Properties predicted by machine learning for materials that may not exist (not simulated directly).

- Ga$_{2}$ZnO$_{4}$ in #227, F$_\text{O}$, defect formation energy minimized over growth conditions: ML-r²SCAN with HSE06 band edges (remark: further charges may be stable) formation energy ΔE$_{f}$ with the Fermi level at the center of the bandgap -0.8 eV
- Sn$_{2}$Ca$_{5}$Te$_{2}$ in #64, P$_\text{Te}$, defect formation energy minimized over growth conditions: ML-r²SCAN+rVV10 with HSE06 band edges (remark: further charges may be stable) formation energy ΔE$_{f}$ with the Fermi level at the center of the bandgap 0.0 eV
- TlSbS$_{2}$ in #15, V$_\text{S}$, defect formation energy minimized over growth conditions: ML-r²SCAN with HSE06 band edges (remark: further charges may be stable) formation energy ΔE$_{f}$ with the Fermi level at the center of the bandgap 0.8 eV
- NiYSb in #216, O$_\text{Sb}$, defect formation energy minimized over growth conditions: ML-r²SCAN with HSE06 band edges (remark: further charges may be stable) formation energy ΔE$_{f}$ with the Fermi level at the center of the bandgap 4.7 eV
- SiGe3Se6S2 in I-42d, F on Se's site: an ML model of the study of a defect (r²SCAN, against HSE06's band edges) (remark: further charges may be stable) defect formation energy (DFE) with E$_{F}$ at the center of the band gap, under defect-favoring growth conditions 1.3 eV
- Sr$_{2}$BN$_{2}$I in #11, Na$_\text{i}$: an ML model of the study of a defect (r²SCAN, against HSE06's band edges) (remark: further charges may be stable) defect formation energy (DFE) with E$_{F}$ at the center of the band gap, under defect-favoring growth conditions -0.1 eV
- BaTeO$_{3}$ in #11, Cl$_\text{O}$, defect formation energy minimized over growth conditions: ML-r²SCAN with HSE06 band edges (remark: further charges may be stable) formation energy ΔE$_{f}$ with the Fermi level at the center of the bandgap 1.4 eV
- Ca$_{5}$MgO$_{6}$ in #12, N$_\text{O}$, defect formation energy minimized over growth conditions: ML-r²SCAN with HSE06 band edges (remark: further charges may be stable) formation energy ΔE$_{f}$ with the Fermi level at the center of the bandgap 1.1 eV
- Cr$_{3}$Zn$_{3}$Al$_{3}$Li$_{4}$S$_{14}$ in #1, P$_\text{S}$, defect formation energy minimized over growth conditions: ML-r²SCAN with HSE06 band edges (remark: further charges may be stable) formation energy ΔE$_{f}$ with the Fermi level at the center of the bandgap 1.6 eV
- HfO2 in P21/c, As on O's site: an ML model of the study of a defect (r²SCAN, against HSE06's band edges) (remark: further charges may be stable) defect formation energy (DFE) with E$_{F}$ at the center of the band gap, under defect-favoring growth conditions 4.3 eV
- Ag$_{3}$SbS$_{4}$ in #31, Bi$_\text{S}$: an ML model of the study of a defect (r²SCAN, against HSE06's band edges) (remark: further charges may be stable) defect formation energy (DFE) with E$_{F}$ at the center of the band gap, under defect-favoring growth conditions 2.3 eV
- SnZnP$_{14}$ in #62, Si$_\text{P}$, defect formation energy minimized over growth conditions: ML-r²SCAN with HSE06 band edges (remark: further charges may be stable) formation energy ΔE$_{f}$ with the Fermi level at the center of the bandgap 1.1 eV
- Sc2Bi6S3O9 in Cmce, interstitial F: an ML model of the study of a defect (r²SCAN, against HSE06's band edges) (remark: further charges may be stable) defect formation energy (DFE) with E$_{F}$ at the center of the band gap, under defect-favoring growth conditions 1.1 eV
- BeCdS$_{2}$ in #33, Cd$_\text{S}$, defect formation energy minimized over growth conditions: ML-r²SCAN with HSE06 band edges (remark: further charges may be stable) formation energy ΔE$_{f}$ with the Fermi level at the center of the bandgap 2.6 eV
- Fe7Te2I10 in C2/m, interstitial Fe, in the growth that favours it most: ML-r²SCAN+rVV10 with HSE06 band edges (remark: further charges may be stable) formation energy ΔE$_{f}$ with the Fermi level at the center of the bandgap 1.5 eV
- CaO in #225, H$_\text{i}$: an ML model of the study of a defect (r²SCAN, against HSE06's band edges) (remark: further charges may be stable) defect formation energy (DFE) with E$_{F}$ at the center of the band gap, under defect-favoring growth conditions 1.7 eV
- AlAgLa$_{2}$S$_{5}$ in #36, V$_\text{S}$, defect formation energy minimized over growth conditions: ML-r²SCAN+rVV10 with HSE06 band edges (remark: further charges may be stable) formation energy ΔE$_{f}$ with the Fermi level at the center of the bandgap 2.0 eV
- BeZnTe$_{2}$ in #31, Li$_\text{Be}$, defect formation energy minimized over growth conditions: ML-r²SCAN+rVV10 with HSE06 band edges (remark: further charges may be stable) formation energy ΔE$_{f}$ with the Fermi level at the center of the bandgap -0.5 eV
- TiO2 in P42/mnm, interstitial Li, in the growth that favours it most: ML-r²SCAN with HSE06 band edges (remark: further charges may be stable) formation energy ΔE$_{f}$ with the Fermi level at the center of the bandgap -0.6 eV
- TaYRa$_{2}$S$_{6}$ in #225, N$_\text{S}$, defect formation energy minimized over growth conditions: ML-r²SCAN with HSE06 band edges (remark: further charges may be stable) formation energy ΔE$_{f}$ with the Fermi level at the center of the bandgap 2.1 eV
- Mg3Zn11O14 in R3, F on O's site, in the growth that favours it most: ML-r²SCAN with HSE06 band edges (remark: further charges may be stable) formation energy ΔE$_{f}$ with the Fermi level at the center of the bandgap -0.4 eV
- Al$_{2}$CaO$_{4}$ in #227, V$_\text{Ca}$, defect formation energy minimized over growth conditions: ML-r²SCAN with HSE06 band edges (remark: further charges may be stable) formation energy ΔE$_{f}$ with the Fermi level at the center of the bandgap 0.9 eV
- AlCdSbS in #160, O$_\text{S}$, defect formation energy minimized over growth conditions: ML-r²SCAN+rVV10 with HSE06 band edges (remark: further charges may be stable) formation energy ΔE$_{f}$ with the Fermi level at the center of the bandgap 2.2 eV
- Y$_{2}$CaO$_{4}$ in #227, Cu$_\text{i}$: an ML model of the study of a defect (r²SCAN, against HSE06's band edges) (remark: further charges may be stable) defect formation energy (DFE) with E$_{F}$ at the center of the band gap, under defect-favoring growth conditions 2.4 eV